amorphous Si54Te35S11; ML-r2SCAN+rVV10 (remark: a learned potential made the glass); modulus of elasticity: 34.6 GPa
triclinic Y2RuO7 (P-1, No. 2); ML-r2SCAN, quasi-harmonic to first order; direction-averaged linear expansion coefficient α_L(300 K) computed with the r2SCAN functional: 8.3 ×10⁻⁶ K⁻¹
amorphous silicon hafnium oxide (Hf/(Si+Hf) = 0.35); ML-r2SCAN with HSE06's shift (remark: a learned potential made the glass; this method failed a lab check); predicted E_g (Tauc): 6.20 eV
body-centered tetragonal In, aluminum dissolved at low concentration; ML-r2SCAN meta-GGA; solution energy referenced to the solute's elemental chemical potential: 0.55 eV
GeSnO4 (I-4), (100) surface; an ML model of the study of adsorption in HSE06+D4 (starting from r2SCAN+rVV10's structures); adsorption energy ΔE_O calculated with HSE06+D4: 3.26 eV
amorphous Al52Ni48 oxynitride with 52% N; ML-r2SCAN with HSE06's shift (remark: a learned potential made the glass; this method failed a lab check); predicted E_g (Tauc): 3.24 eV
monoclinic ordered ZnSn0.5Ge0.5N2 (Pc, No. 7), calculated at 300 K; ML-r2SCAN meta-GGA; monoisotopic lattice thermal conductivity: 47 W/mK
Ag3In/GaN(10-10) Schottky contact; ML-r2SCAN with HSE06 band edges (remark: this method failed a lab check); n-type Schottky barrier height: 1.24 eV
amorphous Ge–Si–As–Te (43 at.% Ge, 17 at.% Si, 17 at.% As and 23 at.% Te); ML-r2SCAN+rVV10 (remark: a learned potential made the glass); modulus of elasticity: 47.6 GPa
orthorhombic perovskite YScO3(100) contacted by orthorhombic WP2(111); ML-r2SCAN+rVV10 with HSE06 band edges (remark: this method failed a lab check); n-type Schottky barrier height: 2.64 eV
GeSn (Sn content 3.125%)/InAlP (In content 25%) interface on GaAs(110); ML-HSE06 + spin-orbit coupling (remark: this method failed a lab check); valence band offset (Ge0.96875Sn0.03125 relative to In0.25Al0.75P): 1.54 eV
SrAl2Se2S2 (Cccm); ML-r2SCAN+rVV10; predicted E_g: 3.83 eV